Rough figures, taken from calculations and perturbed at random.

In this work, the (2−/3−) charge transition level above the VBM for V_{Ga}–V_{P} in zinc-blende GaP at the approximate HSE06 level is 2.1 eV.
Entry for rhodium-vacancy-assisted migration of rhodium-site nickel in fcc Rh: approximate r²SCAN max. E_TS over solute jumps = about 1.05 eV.
For the hexagonal gallium nitride (10-10)/trigonal MgO2H2 (0001) interface, the conduction-band offset (film minus the substrate) at the approximate r2SCAN+rVV10 with HSE06 band edges level of theory is -0.7 eV.
In this work, the complex binding energy (neutral defects, positive = bound) for Cd on Ga's site next to F on N's site in wurtzite GaN (P63mc) at the approximate HSE06 level is about 3.7 eV.
Q: What is the approximate HSE06 complex binding energy (neutral defects, positive = bound) for Mg_{B}–O_{N} in c-BN? A: about 6.50 eV.
The ΔE_seg (Al0.5Ga0.5As bulk → interface) obtained with approximate HSE06 for boron substituted for aluminum or gallium at the interface between Al0.5Ga0.5As and the GaAs(001) substrate (1.56×10¹⁴ cm⁻²) is -0.04 eV.
The short answer is that the approximate HSE06 metastable (3+/2+) charge transition level above the VBM for N_{P}–V_{P} in zinc-blende GaP (F-43m) (remark: N_P–v_P can rearrange into a lower defect) is 0.9 eV.
According to approximate r²SCAN, the complex binding energy (Al_{C}^{0} + V_{C}^{0} → (Al_{C}–V_{C})^{0}, positive = bound) for Al_{C}–V_{C} in cubic C (Fd-3m) equals 7.5 eV.
Question: For Mo migration by the vacancy mechanism in Nb (Im-3m, bcc, on Nb's site, paired with a vacancy of Nb), what is the vacancy formation energy (E_vf) in approximate r²SCAN? Answer: 2.54 eV.
Q: What is the approximate HSE06 (VASP, unrelaxed, k points: 2) electron injection barrier shift for the boron dopant replacing silicon at site 1 of atomic plane 4 (coordinated by 4 Si) at the interface between silicon and amorphous Ti0.50Si0.50, sample 26? A: about 0.64 eV.
Based on approximate HSE06, the complex binding energy (neutral defects, positive = bound) for In_{Ge}–O_{i} in Ge-I is estimated at about 0.19 eV.
With exchange and correlation described by approximate HSE06, the complex binding energy (Fermi level at the conduction band minimum, positive = bound) for Ge_{Si}–N_{O} in quartz (SiO2) (P3221) is about -0.48 eV.
Approximate r²SCAN predicts the partition energy ΔE_part (Si0.5Ge0.5 − Si) for Si0.5Ge0.5 on (001) Si with C substitution for either Ge or Si at the interface (1.69×10¹⁴ cm⁻²) (remark: the alloy is an ordered stand-in) to be about 0.15 eV.
